The numbers that follow are not calculations or measurements: all are machine-learned estimates of what the specified method would give. Some random noise has been added.

With exchange and correlation described by ML-predicted r²SCAN+rVV10, the relaxed film-substrate work of separation for quartz-type SiO2(0001) covered first with N impurities at 6.5e14 cm⁻² and then with Co(0001) (remark: this method failed a lab check: a work of adhesion's change between two substrates) is 0.38 J/m^2.
In the case of the Fe(110)/NaCl(110) interface with 3.0 F atoms per square nanometre (remark: this method failed a lab check: a work of adhesion's change between two substrates), the relaxed work of separation (cost per unit area of detaching the film, with the impurity on the more favourable face) from ML-predicted r²SCAN+rVV10 is about 0.8 J/m^2.
We consider the Ca(001)-on-B-terminated ZrB2(0001) interface carrying Cl impurities at 6.7e14 cm⁻² (remark: not checked against measurements), for which the ML-predicted r²SCAN relaxed separation energy per unit area is 2.8 J/m^2.
Modelling Co(0001) deposited over Cr at 6.0 atoms per nm² on Sr-terminated SrHfO3(101) (remark: this method failed a lab check: a work of adhesion's change between two substrates) with ML-predicted r²SCAN+rVV10, one finds that the work of separation after relaxation is 2.2 J/m^2.
For the Te_Si substitutional defect placed at the a-Sc0.9Hf0.1O1.55-on-Si(001) interface (remark: an idealized interface; a learned potential made the glass), we find the ML-predicted r²SCAN interface segregation energy (referenced to the dopant inside the semiconductor, negative if the best interface site attracts it) to be -0.6 eV.
For the vacancy–Sr complex (v_O–Sr_Si) in alpha-quartz SiO2, ML-predicted HSE gives the E_bind (neutral defects, energy released on pairing) as 6.64 eV.
For a vacancy decorated with three Sn and one P on adjacent substitutional sites in Ge (remark: all defects neutral), the ML-predicted HSE overall binding energy is 3.1 eV.
The ML-predicted HSE functional places the E_b (positive if bound) for neutral defects for a defect pair of a Cu interstitial defect and Te substituting for As in AlAs (aluminium arsenide) at 0.5 eV.
As for the Ta2B/Si(110) heterointerface hosting one Pd atom in an interstitial position (remark: an idealized interface), the best-site segregation energy (interface minus semiconductor interior) with ML-predicted r²SCAN comes out at about -1.92 eV.
Question: For the Au-Co pair (Auᵢ–Coᵢ) in diamond-cubic germanium, what is the binding energy of the complex for neutral pair from neutral constituents (positive = bound) in ML-predicted HSE? Answer: about 0.9 eV.
Within the ML-predicted HSE approximation, the capture energy (drop in energy on adding one neutral interstitial to the neutral cluster) for the defect in germanium made by adding Ag at an interstitial site to a vacant site bordered by four In in substitutional positions takes the value 1.3 eV.
Entry for an Au_{Si}-Ni_{Ge} pair in zincblende Si0.5Ge0.5 (ordered mixed crystal): ML-predicted HSE E_bind (energy released on pairing) for neutral defects = 0.3 eV.
The ML-predicted r²SCAN functional places the segregation energy (minimum dopant energy over interface sites minus its energy within the semiconductor) for the Sn-on-Si substitution at the Si(110) face beneath a layer of V3Ge (remark: an idealized interface) at about -0.1 eV.
Next is the Au(001)/Ta2B(101) interface after the addition of B at 0.50 monolayer coverage (remark: this method has passed no lab check, and failed one on pairs that react), where ML-predicted r²SCAN+rVV10 puts the relaxed separation work (lower of the values for leaving the impurity on the film or on the substrate) at 3.3 J/m^2.
When the Au(001)/MgO(001) stack with a sheet density of 8.8e14 C atoms per cm² between the layers (remark: this method failed a lab check: a work of adhesion's change between two substrates) is treated with ML-predicted r²SCAN+rVV10, the relaxed separation energy per unit area is 0.30 J/m^2.
What does ML-predicted r²SCAN+rVV10 give for the work of separation (relaxed separated slabs minus the joined interface, per unit area, with the impurity on its preferred side) of the TiN(001)/La-terminated La2SiO5(010) interface after the addition of 1.1e15 Cl atoms per square centimetre (remark: this method failed a lab check: a work of adhesion's change between two substrates)? 1.13 J/m^2.
The ML-predicted r²SCAN data give the film-substrate work of separation (including relaxation, with the impurity remaining on the surface where it is more stable) for RuSi(110) covered first with 2.8 atoms of Cr per square nanometre and then with Pb(001) (remark: not checked against measurements) as 1.4 J/m^2.
What does ML-predicted r²SCAN give for the relaxed work of separation of the Ni(001)/LiTaO3(11-20) junction incorporating F impurities at 8.6e14 cm⁻² (remark: not checked against measurements)? about 1.3 J/m^2.
